Surrogate-model predictions

* CuInS<sub>2</sub>(101) with a Nb<sub>4</sub>AlC<sub>3</sub>(0001) overlayer: ML-estimated r2SCAN+rVV10 (remark: this method failed a lab check: work of separation) separation work 3 J/m^2
* hexagonal BN(0001) with a NiB(111) overlayer: ML-estimated r2SCAN+rVV10 (remark: this method failed a lab check: work of separation) separation work 0.4 J/m^2
* I4/mmm SnF4(001) on I4/mmm BaO2(001): ML-estimated r2SCAN+rVV10 separation work 0.3 J/m^2
* P63/m Nb3Se4(10-10) on P4132 Ta3Al2C(110): ML-estimated r2SCAN+rVV10 separation work 2.4 J/m^2
* c-BN(110) with an YB<sub>2</sub>(10-10) overlayer: ML-estimated r2SCAN+rVV10 (remark: this method failed a lab check: work of separation) separation work 2.7 J/m^2
* YB<sub>2</sub>(10-11) with a HgPo(100) overlayer: ML-estimated r2SCAN+rVV10 separation work 2 J/m^2
* V<sub>5</sub>Si<sub>3</sub>(101) with a Ti<sub>3</sub>SiC<sub>2</sub>(0001) overlayer: ML-estimated r2SCAN+rVV10 separation work 4.3 J/m^2
* Fm-3m Co2MnSi(111) on Immm Rb2PtS2(011): ML-estimated r2SCAN+rVV10 (remark: this method failed a lab check: work of separation) separation work 1.1 J/m^2
* HfGe<sub>2</sub>(010) with a HfC(100) overlayer: ML-estimated r2SCAN+rVV10 separation work 2.3 J/m^2
* NiSi<sub>2</sub>(110) with a MgPd(110) overlayer: ML-estimated r2SCAN+rVV10 separation work 2.5 J/m^2
* Pm-3m LaPb3(100) on Pn-3m Ag2O(110): ML-estimated r2SCAN+rVV10 (remark: this method failed a lab check: work of separation) separation work 2.9 J/m^2
* Pm-3m TiIr3(110) on P4/mbm Hf3Ge2(100): ML-estimated r2SCAN+rVV10 separation work 5.3 J/m^2
* Ba<sub>2</sub>ZnO<sub>3</sub>(001) with a Cu<sub>2</sub>ZnGeSe<sub>4</sub>(001) overlayer: ML-estimated r2SCAN+rVV10 separation work 0.8 J/m^2
* KErTe<sub>2</sub>(10-14) with a TbAs(100) overlayer: ML-estimated r2SCAN+rVV10 (remark: this method failed a lab check: work of separation) separation work 0.7 J/m^2
* Pnnm Zr2Se(100) on P-3m1 La2O2S(0001): ML-estimated r2SCAN+rVV10 (remark: this method failed a lab check: work of separation) separation work 0.9 J/m^2
* P4/mmm FePd(001) on Cmcm TiSi2(010): ML-estimated r2SCAN+rVV10 separation work 4.7 J/m^2